1. Zr2Ag3Au (P4mm): ML-DFT-r2SCAN predicted energy band gap 0.00 eV
2. Mg2Ta2O7 (P2_1/c, No. 14): ML-DFT-r2SCAN predicted energy band gap 4.03 eV
3. Rh3AlC3 (Pnma): ML-DFT-r2SCAN predicted energy band gap 0.00 eV
4. NbCoSn4 (P6_222, No. 180): ML-DFT-r2SCAN predicted energy band gap 0.00 eV
5. PuMgPd6 (P4/mmm, No. 123): ML-DFT-r2SCAN predicted energy band gap 0.00 eV
6. Mg2Be3CN2 (P6_3/mmc, No. 194): ML-DFT-r2SCAN predicted energy band gap 2.18 eV
7. Ga2N (P4/nbm, No. 125): ML-DFT-r2SCAN predicted energy band gap 0.00 eV
8. calcium monocarbide (CaC) (C2/m, No. 12): ML-rev-vdW-DF2 predicted energy band gap 0.00 eV